Surrogate-model predictions for materials that may not exist (not first-principles results)

Calculations on Ag2 S1 Te3 Y2 (space group Cm, No. 8) (at T = 300 K) with ML-r²SCAN+rVV10 yield a κ_lat without phonon-isotope scattering of 0.93 W/m·K.
With ML-HSE06 with spin-orbit coupling where it matters, averaged at 300 K, we obtain for Cl4 Hf1 I2 K2 (space group P2/c, No. 13) (carriers: holes) an avg. m_h* at the HSE06 level of 1.45 m_0.
With ML-HSE06, we obtain for Co1 K2 O3 (space group Cmme, No. 67) a predicted bandgap of 2.90 eV.
Calculations on V₃Ir deposited on AlGaN₂(0001̄) with ML-r2SCAN yield a γ_int of 1.32 J/m2.